Formula	Symmetry	System	Functional	Work function φ [eV]
manganese cobalt silicide (MnCo3Si2)	No. 164	(01-12) slab	ML-r2SCAN meta-GGA	4.79